Formula & Symmetry & Case & Method & Remark & Result \\
\hline
P6222 NbGe2(10-10) on Fd-3m C(110), fit 2 & - & - & ML-r²SCAN+rVV10 & this method failed a lab check & work of separation 3.5 J/m² \\
Sr$_{2}$PtCuP$_{2}$ & P$\bar{6}$m2, No. 187 & (0001) face & an ML model of the study of adsorption in HSE06 (starting from r²SCAN's structures) & - & adsorption energy of CO by HSE06 -1.1 eV \\
hexagonal nickel antimonide (10$\bar{1}$1)/hexagonal molybdenum disulfide (0001) interface & - & - & ML-r²SCAN+rVV10 with HSE06 band edges & this method failed a lab check & electron barrier 0.6 eV \\
TaAl$_{7}$ & Fm$\bar{3}$m, No. 225 & - & ML-r2SCAN meta-GGA & - & energy of formation 0.0 eV/atom \\
LiLaHf2N4 & Cmcm & interstitial N & ML-HSE06 hybrid DFT & further charges may be stable & transition level above valence band (0/-1) 0.9 eV \\
amorphous Nb$_{0.7}$Ge$_{0.3}$O$_{2.35}$ on top of 4H-SiC & - & - & ML-r²SCAN with hybrid band edges & a learned potential made the glass; this method failed a lab check & electron barrier 0.1 eV \\
orthorhombic La$_{2}$TiO$_{5}$ & - & - & ML-HSE06 hybrid DFT & - & energy of formation -3.5 eV/atom \\
ScCrSi2 & Pbam & (010) surface & ML-r2SCAN meta-GGA & - & work function 4.1 eV \\